Please note that all values here are machine-learned estimates of the indicated method's results, not actual calculations or measurements. Some random noise has been added.

ML-HSE06 predicts the complex binding energy (sum of the two neutral formation energies minus that of the neutral pair) for a single N interstitial directly beside one Sn atom in place of a host Ge atom in GeO2 (P42/mnm) to be 0.0 eV.
What does ML-HSE06 give for the incremental interstitial binding energy of the complex formed when the Na interstitial joins a dopant-vacancy complex of composition Te2V in Si (Fd-3m) (remark: all defects neutral)? about 1.81 eV.
Method: ML-r2SCAN; property: interfacial dopant segregation energy; structure: the Sn_Ge substitutional defect at the ScRu/Ge(001) interface (remark: an idealized interface); value: -0.2 eV.
Modelling one B atom in place of a host Ga atom directly beside interstitial Al in β-Ga2O3 with ML-HSE06, one finds that the pair binding energy (energy of the isolated neutral defects minus that of the neutral pair) is 2.1 eV.
Property: segregation energy (negative when the best interface site is more stable than a site inside the semiconductor); system: a single Sn atom replacing Si at the interface of amorphous Lu0.8Ti0.2O1.6 on Si(001) (remark: an idealized interface; a learned potential made the glass); ML-r2SCAN value: 0.02 eV.
